Surrogate-model predictions for possibly hypothetical materials (not calculations).

Formula, Theory, Remark, Interfacial work of separation [J m-2]
Au(111) in contact with ThO2(111) (fluorite structure), ML-r2SCAN+rVV10, this method failed a lab check, 0.76
RuAl(110) in contact with InTaO4(010) (wolframite structure), ML-r2SCAN+rVV10, this method failed a lab check, 1.70
Fe(110) in contact with Sb2O3(100) (valentinite structure), ML-r2SCAN+rVV10, this method failed a lab check, 0.88
Hf(0001) in contact with Si-terminated V3Si(111) (A15 structure), ML-r2SCAN+rVV10, this method failed a lab check, 4.05